Predictions of a model fitted to DFT for possibly hypothetical materials (not calculations):

According to ML-r²SCAN, a neutral Al vacancy (VAl) in Sc27Al9N28O12 (Immm) (aluminum chemical potential at its upper limit) has a formation energy of 5.31 eV.